Estimated by a model fitted to DFT

{"compound": "Si", "space_group": "Fd-3m", "system": "Ge migration by the interstitial mechanism, diamond-cubic, charge +1", "method": "surrogate hybrid DFT (HSE06)", "migration barrier [eV]": 1.01}
{"compound": "AlN", "space_group": "P63mc", "system": "Mo migration by the vacancy mechanism, wurtzite, on Al's site, paired with a vacancy of Al, charge -2", "method": "ML-estimated DFT (r2SCAN)", "migration barrier [eV]": 3.01}
{"compound": "ZnTe", "space_group": "F-43m", "system": "Ga migration by the interstitial mechanism, zinc-blende, charge +3", "method": "estimated DFT (r2SCAN)", "migration barrier [eV]": 1.06}
{"compound": "α-quartz germanium(IV) oxide", "space_group": "P3_121", "system": "V_O-mediated Br_O diffusion, triply positive", "method": "ML-predicted DFT (r2SCAN)", "migration barrier [eV]": 2.71}
{"compound": "rhombohedral lithium metatantalate", "space_group": "R3c", "system": "V_O-mediated Si_O diffusion, doubly negative", "method": "ML-DFT (r2SCAN)", "migration barrier [eV]": 3.75}
{"compound": "WSe2", "space_group": "P63/mmc", "system": "P migration by the interstitial mechanism, bulk 2H, charge -1", "method": "estimated DFT (r2SCAN)", "migration barrier [eV]": 1.19}
{"compound": "4H-carborundum", "space_group": "P6_3mc", "system": "interstitial Ca (Ca_i) diffusion, doubly positive", "method": "ML-estimated DFT (r2SCAN)", "migration barrier [eV]": 2.42}
{"compound": "bcc columbium", "space_group": "Im-3m", "system": "interstitial N (N_i) diffusion", "method": "ML-DFT (r2SCAN)", "migration barrier [eV]": 1.36}
{"compound": "garnet Y3Al5O12", "space_group": "Ia-3d", "system": "interstitial I (I_i) diffusion, triply positive", "method": "ML-hybrid DFT (HSE06)", "migration barrier [eV]": 1.5}
{"compound": "GaP", "space_group": "F-43m", "system": "Ge migration by the interstitial mechanism, zinc-blende, charge 0", "method": "estimated DFT (r2SCAN)", "migration barrier [eV]": 0.76}
{"compound": "zincblende zinc monosulfide", "space_group": "F-43m", "system": "interstitial Ti (Ti_i) diffusion, singly positive", "method": "surrogate hybrid DFT (HSE06)", "migration barrier [eV]": 1.43}
{"compound": "TiC", "space_group": "Fm-3m", "system": "F migration by the vacancy mechanism, rock-salt, on C's site, paired with a vacancy of C", "method": "ML-estimated DFT (r2SCAN)", "migration barrier [eV]": 3.59}
{"compound": "ZrO2", "space_group": "P42/nmc", "system": "Ti migration by the interstitial mechanism, tetragonal, charge +3", "method": "estimated DFT (r2SCAN)", "migration barrier [eV]": 2.26}
{"compound": "CaF2", "space_group": "Fm-3m", "system": "S migration by the interstitial mechanism, fluorite-type, charge +2", "method": "ML-predicted DFT (r2SCAN)", "migration barrier [eV]": 1.35}
{"compound": "θ-aluminum(III) oxide", "space_group": "C2/m", "system": "interstitial Ta (Ta_i) diffusion, net charge +5", "method": "ML-predicted hybrid DFT (HSE06)", "migration barrier [eV]": 2.32}
{"compound": "hcp cobalt metal", "space_group": "P6_3/mmc", "system": "V_Co-mediated N_Co diffusion", "method": "surrogate DFT (r2SCAN)", "migration barrier [eV]": 0.95}
{"compound": "La2O3", "space_group": "P-3m1", "system": "Sc migration by the interstitial mechanism, hexagonal, charge +3", "method": "estimated hybrid DFT (HSE06)", "migration barrier [eV]": 1.31}
{"compound": "SiGe", "space_group": "F-43m", "system": "Mg migration by the interstitial mechanism, ordered zinc-blende, charge 0", "method": "ML-DFT (r2SCAN)", "migration barrier [eV]": 1.4}
{"compound": "diamond-cubic carbon", "space_group": "Fd-3m", "system": "V_C-mediated Ga_C diffusion, net charge 0", "method": "ML-predicted hybrid DFT (HSE06)", "migration barrier [eV]": 9.26}
{"compound": "rocksalt zirconium(III) nitride", "space_group": "Fm-3m", "system": "V_N-mediated Mg_N diffusion", "method": "ML-estimated DFT (r2SCAN)", "migration barrier [eV]": 3.97}
{"compound": "CdTe", "space_group": "F-43m", "system": "Nb migration by the interstitial mechanism, zinc-blende, charge +2", "method": "ML-predicted hybrid DFT (HSE06)", "migration barrier [eV]": 1.19}
{"compound": "rutile titanium(IV) oxide", "space_group": "P4_2/mnm", "system": "interstitial Fe (Fe_i) diffusion, doubly positive", "method": "ML-DFT (r2SCAN)", "migration barrier [eV]": 1.1}
{"compound": "β-gallium sesquioxide", "space_group": "C2/m", "system": "interstitial Ge (Ge_i) diffusion, net charge 0", "method": "ML-predicted hybrid DFT (HSE06)", "migration barrier [eV]": 0.52}
{"compound": "BAs", "space_group": "F-43m", "system": "Zr migration by the interstitial mechanism, zinc-blende, charge +2", "method": "estimated hybrid DFT (HSE06)", "migration barrier [eV]": 2.69}